Rough figures, taken from calculations and perturbed at random

Formula  Symmetry  Case  Method  Remark  Result
wurtzite AlN  -  B_Al-Sc_Al complex  approximate HSE06  -  pair binding energy (B_Al(0) + Sc_Al(0) → B_Al–Sc_Al(0)) -0.03 eV
silicon  -  As on Si's site next to interstitial F  approximate HSE06  -  ε(+2/0) above the valence band maximum 0.69 eV
monoclinic ZrO2  -  first-neighbour pair formed by Sr on the Zr sublattice and C on the O sublattice  approximate HSE06  -  binding energy of the pair in charge state -1 0.85 eV
α-Al2O3  R-3c  Hf_Al-V_Al pair  approximate HSE06  v_Al can rearrange into a lower defect  energy lowering upon pairing, Hf_Al(+1) + v_Al(-2) → Hf_Al–v_Al(-1) 1.75 eV
β-Ga2O3  -  Al on Ga's site next to a vacancy of Ga  approximate HSE06  the host may rearrange around Al_Ga–v_Ga(-2); Al_Ga–v_Ga can rearrange into a lower defect  ε(-1/-2) measured down from the conduction band edge 2.14 eV
hexagonal La2O3  -  nearest-neighbour configuration of the Ge-on-La substitution and Ge occupying one La site  approximate HSE06  -  pair binding energy at total charge 0 0.78 eV
wurtzite GaN  P63mc  nearest-neighbor pair of sulfur at a nitrogen site and oxygen at a nitrogen site  approximate HSE06  -  equilibrium binding energy at mid-gap -0.21 eV
zinc-blende GaAs  -  As_Ga-Ga_As complex  approximate HSE06  -  Fermi-level-dependent binding energy at the valence band's top 1.35 eV
α-quartz SiO2  P3221  N occupying one O site adjacent to one B atom in place of a host Si atom  approximate HSE06  B_Si–N_O(+2) has rearranged away from the named sites; the host may rearrange around B_Si–N_O(+2)  thermodynamic charge transition level (+2/+1) from the valence band 0.11 eV
monoclinic HfO2  P21/c  nearest-neighbor pair of a Mg_Hf substitution and C replacing an O atom  approximate HSE06  -  ε(+1/0) − E_V 3.83 eV
Hf0.5Zr0.5O2 in hafnia's polar orthorhombic form, with Hf and Zr in alternate (001) planes  -  nearest-neighbour pair of the Ga_Hf substitutional defect and N occupying one O site  approximate HSE06  -  binding energy (positive if they attract) (between neutral defects) 1.67 eV
4H-SiC  -  nearest-neighbor pair of a missing Si atom and a C atom occupying a Si site  approximate HSE06  C_Si–v_Si(-4) may not be converged; C_Si–v_Si can rearrange into a lower defect; at or just beyond a band edge in HSE06  transition level above valence band (-3/-4) 3.2 eV